* Ba2CaMgGe3As6 (space group I-4): ML-hybrid DFT (HSE06) electronic polarisability 58.3 Å³ per formula unit
* MgZn₃S₄ (space group P-43m, No. 215): ML-DFT (r2SCAN) electronic polarisability 22.3 Å³ per formula unit